Predictions of a model fitted to DFT for known or invented materials (not first-principles results):

Task: estimate the ML-r²SCANh result for Sn3Zn3WO6(PO4)2 (space group P321) (remark: without LO-TO splitting).
Answer: ω_max(Γ) 1121 cm-1

Task: estimate the ML-r²SCAN+U result for Ba2LuWO6 (space group R-3m) (remark: without LO-TO splitting).
Answer: ω_max(Γ) 821 cm-1

Q: What does ML-r2SCAN give for NaBaAs (space group F-43m) (remark: without LO-TO splitting)?
A: The ω_max(Γ) is 141 cm-1.

Q: What does ML-r2SCAN give for La2Y4IrO12 (space group P-6m2) (remark: without LO-TO splitting)?
A: The ω_max(Γ) is 698 cm-1.

Q: What does ML-r2SCAN give for CsB4O6 (space group P21/c) (remark: without LO-TO splitting)?
A: The ω_max(Γ) is 1587 cm-1.

Task: estimate the ML-r2SCAN result for Ba3Te2O7 (space group C2/c) (remark: without LO-TO splitting).
Answer: ω_max(Γ) 740 cm-1

Q: What does ML-r²SCAN+U give for SrLaFeRuO6 (space group Pc) (remark: without LO-TO splitting)?
A: The ω_max(Γ) is 701 cm-1.

Task: estimate the ML-r²SCANh result for NaHI2 (space group C2/m) (remark: without LO-TO splitting).
Answer: ω_max(Γ) 981 cm-1